Calculated results with some random noise added

AlN (aluminium nitride), H–N complex (H_i–N_i) by approximate HSE06 hybrid DFT -> (+/2+) level relative to the valence band maximum 0.4 eV